Predictions of a model fitted to DFT for real and hypothetical materials.

We ran ML-r²SCAN on Sr9Co3SnH17 in P2/m and found that its hole mass is 8 m_e.